ML-DFT (LDA) predicts that La₅AgSn₂ (I4/mmm) has a bulk modulus of 54 GPa. ML-DFT-r2SCAN predicts that FrNaSi₂O₅ (P2₁/c) has a bulk modulus of 39 GPa. ML-r²SCAN+U gives NaSr₇Cu₈O₁₆ (I4/mmm) a bulk modulus of 122 GPa. ML-DFT-r2SCAN predicts that LaNbNiCr₃ (P3̄m1) has a bulk modulus of 87 GPa. ML-DFT-r2SCAN predicts that Ca₂Pd₅Co₄ (Fmmm) has a bulk modulus of 112 GPa. ML-DFT-r2SCAN gives Mg₃Sc₆V₄Pd₄Ru₃C₅ (P4/mmm) a bulk modulus of 147 GPa. ML-DFT-r2SCAN gives Ba₃Ga₃Co₄Ge₃Ir₂ (I4mm) a bulk modulus of 57 GPa. ML-DFT-PBEsol gives RuRe₂Al (P4mm) a bulk modulus of 288 GPa. ML-DFT-r2SCAN gives ZrNb₁₅ (Pm3̄m) a bulk modulus of 166 GPa. ML-r²SCAN+U predicts that indium phosphate (I4mm) has a bulk modulus of 122 GPa. ML-DFT-r2SCAN predicts that CsSnSe₂S (P1̄) has a bulk modulus of 15 GPa. ML-DFT-r2SCAN gives Ru3Si (Pmmn) a bulk modulus of 298 GPa. ML-DFT-PBEsol predicts that YMoSi (P4̄m2) has a bulk modulus of 119 GPa. ML-DFT-r2SCAN gives La₂ThH₆ (I4/mmm) a bulk modulus of 74 GPa. ML-r²SCAN+U gives BaCu₂O₄ (Fmmm) a bulk modulus of 65 GPa. ML-r²SCAN+rVV10 predicts that H₂PtAu (F4̄3m) has a bulk modulus of 151 GPa. ML-DFT-r2SCAN gives Ba₄ScWReO₁₂ (R3m) a bulk modulus of 120 GPa. ML-DFT-r2SCAN predicts that YInAl2S6 (P1) has a bulk modulus of 43 GPa. ML-DFT-r2SCAN predicts that Zr₅V₂TcRuRh (Fm3̄m) has a bulk modulus of 149 GPa. ML-r²SCAN+U predicts that SrTi₃(ScO₃)₄ (C2) has a bulk modulus of 177 GPa. ML-r²SCAN+rVV10 gives MgAl6Fe2Rh4 (Pm-3) a bulk modulus of 156 GPa. ML-DFT-r2SCAN predicts that CeNH (R3̄m) has a bulk modulus of 115 GPa. ML-DFT-r2SCAN predicts that Ti₅Bi₆ (P3̄1c) has a bulk modulus of 64 GPa. ML-DFT-r2SCAN gives YTi₅N₆ (C2/m) a bulk modulus of 263 GPa. ML-r²SCAN+rVV10 predicts that VNb5In2 (P-4m2) has a bulk modulus of 158 GPa. ML-r²SCAN+rVV10 gives Rb₂K₂HgBi₂ (Cmce) a bulk modulus of 13 GPa. ML-DFT-r2SCAN gives ScNiAs₂ (P4/nmm) a bulk modulus of 108 GPa. ML-r²SCAN+rVV10 predicts that Al₇P₇H₃Cl₃ (C2/m) has a bulk modulus of 30 GPa. ML-DFT-r2SCAN gives InCuO₃ (P3̄1m) a bulk modulus of 157 GPa. ML-DFT-r2SCAN gives magnesium metaborate (I4̄) a bulk modulus of 177 GPa. ML-DFT-r2SCAN predicts that MgNiGa₂(BO₃)₄ (P1̄) has a bulk modulus of 191 GPa. ML-DFT-r2SCAN gives Ti₂Te₃ (Cc) a bulk modulus of 47 GPa.